Ca3LaIn4Co5Ag4 (Pmmm) | ML-r2SCAN | resistivity times mean free path: 28 ×10⁻¹⁶ Ω m²
TlSrI₃ (thallium strontium iodide) (#11) | ML-r2SCAN+rVV10 shifted to the HSE06 gap | onset of direct absorption at 10 per μm: 4.6 eV